At the ML-DFT-r2SCAN level, the (010) surface of Cd2GeSnO6 in P21/c shows a specific surface energy of 1.3 J/m2.

At the ML-r2SCAN+rVV10 level, CaLa5Y2CoSe7 in Pmmm shows a free-carrier plasma frequency of 1.9 eV.

According to ML-r2SCAN with hybrid band edges, amorphous Al0.7Si0.3O1.65 on InP (remark: a learned potential made the glass; this method failed a lab check) has a conduction band offset Ec(Al0.7Si0.3O1.65) − Ec(InP) of 3.4 eV.

At the ML-r2SCAN+rVV10 with HSE06 band edges level, substitutional Mn on the Sr site in Br3 N1 P2 Sr6 in C2/m (remark: further charges may be stable) shows a (+/0) defect level above the top of the valence band of 0.8 eV.

According to ML-DFT-HSE06, F16 Pb2 Rb4 Re1 in C2/c has a predicted bandgap of 3.2 eV.

At the ML model of a learned potential level, melt-quenched amorphous 98.5SiO2–1.5Ta2O5 (mol%) shows a density of 2.3 g cm⁻³.

According to ML-HSE06+SOC, the interface of AlP0.0625As0.9375 with CdS (substrate: Al0.75Ga0.25As(001)) (remark: this method failed a lab check) has a conduction band offset Ec(CdS) − Ec(AlAs0.9375P0.0625) of -0.9 eV.

At the ML-DFT-r2SCAN level, Ac3 O14 Pb1 Ta1 Zr3 in C2/c shows a predicted bandgap of 3.5 eV.

At the ML-RPBE level, a (110)-oriented Ge1 Mo2 Zn3 surface in Fmmm shows a RPBE-calculated carbon adsorption energy ΔE_C* of 2.2 eV.

According to ML-r2SCAN+rVV10, melt-quenched amorphous Zr0.55Hf0.25Al0.2O0.97N0.62 (remark: a learned potential made the glass) has a Young's modulus of 154 GPa.

At the ML-r2SCAN+rVV10 level, I-42d CuAlSe2(101) on P-4m2 InAlAs2(112) [zincblende (110)] (remark: this method failed a lab check) shows a separation work of 0.8 J/m2.

According to ML-r2SCAN, quasi-harmonic to first order, Bi1 La1 S3 in P2_1/c has an average linear CTE at 300 K (r2SCAN) of 12 ppm/°C.

At the ML-DFT-r2SCAN level, Ga1 La1 Y1 in I4/mcm shows a free-carrier plasma frequency of 2.5 eV.

According to ML-DFT-r2SCAN, melt-quenched amorphous 65.8SnO2–23.5In2O3–10.7Al2O3 (mol%) (remark: a learned potential made the glass) has a static dielectric constant ε0 of 14.

According to an ML model of a dielectric-dependent hybrid+SOC, the interface of LaLuO3 with CaSnO3 (substrate: LaSc0.5In0.5O3(001)) (remark: this method failed a lab check) has a conduction band offset Ec(CaSnO3) − Ec(LaLuO3) of -3.3 eV.

According to ML-DFT-r2SCAN, Sc2NiOs3 in P63/mmc has a bulk elastic modulus of 227 GPa.

According to ML-DD-RSH-CAM, substitutional F on the S site in ordered MgSe0.2S0.8 in I4/mmm (remark: further charges may be stable) has a (+/0) defect level above the top of the valence band of 3.9 eV.

According to ML-DFT-r2SCAN, Cu3 O5 Ra2 in Immm (remark: without LO-TO splitting) has a highest phonon wavenumber at q = 0 (without LO–TO splitting) of 524 1/cm.

At the ML-DFT-r2SCAN level, Li in Cu at 900 K shows a grain boundary segregation free energy of -0.2 eV.

At the ML-DFT-r2SCAN level, a (001)-oriented C2 Ge1 S4 surface in Pnma (from the bulk band edges) shows an IP of 6.0 eV.

According to ML-DD-RSH-CAM, substitutional Ni on the Ti site in K2 O3 Ti1 in Cmcm (remark: further charges may be stable) has a (+/0) defect level above the top of the valence band of 1.7 eV.

According to ML-DFT-r2SCAN, a (102)-oriented N1 Pd1 Pt1 Sr2 surface in P4/mmm has a specific surface energy of 0.8 J/m2.

At the ML-r2SCAN+rVV10 level, Rb2HfI5Br in I4mm shows an electron effective mass of 1.0 m_0.

According to ML-r2SCAN+rVV10 and HSE06, Ag1 C2 F6 O6 Se2 in P-1 has a clamped-ion dielectric permittivity ε(∞) of 2.9.

According to ML-r2SCAN with HSE06 band edges, substitutional Sn on the In site in B1 Cu2 In1 Te4 in I-4 (in the growth regime where the defect forms most readily) (remark: further charges may be stable) has a formation energy with the Fermi level at midgap of 0.9 eV.

According to ML-DFT-r2SCAN, Pd alloyed with Sn (T = 600 K) has a grain boundary segregation free energy of -0.2 eV.

According to ML-r2SCAN+rVV10 with HSE06 band edges, a Re(0001) contact on B(10-11), lattice match 3 (remark: this method failed a lab check) has an n-type Schottky barrier height of 1.4 eV.

According to ML-RPBE, a (211)-oriented Cr1 Pt3 surface in P4_2/n has a RPBE-calculated chlorine adsorption energy ΔE_Cl* of -1.0 eV.

At the ML-DFT-HSE06 level, Bi2 In1 Mo3 O18 Sb1 Sc2 in P6_3/m shows a predicted bandgap of 3.4 eV.

According to ML-DFT-r2SCAN, Al2 Au7 Cd1 in P2_1 has a shear modulus of elasticity of 24 GPa.

According to ML-r2SCAN+rVV10, melt-quenched amorphous Si0.61Mg0.39O0.926N0.456 (remark: a learned potential made the glass) has a Young's modulus of 133 GPa.

According to ML-DFT-r2SCAN, a (20-1)-oriented F3 In1 Na1 surface in C2/m (from the bulk band edges) has an IP of 6.1 eV.